Machine-learning estimates, not calculations

At the ML-predicted r2SCAN+rVV10 level, TiAlN2(001) [rock salt (100)]/ZnIn2Se4(001) (remark: this method failed a lab check: work of separation) shows a work of separation of 1.7 J/m².
At the ML-predicted r2SCAN+rVV10 level, Bi2S3(100)/ZnIn2Se4(100) shows a work of separation of 0.2 J/m².
According to ML-predicted r2SCAN+rVV10, Zr5Te6(10-11)/SrTl(110) has a work of separation of 0.8 J/m².
At the ML-predicted r2SCAN+rVV10 level, Ti5Si4(100)/Zr(10-11) shows a work of separation of 4.2 J/m².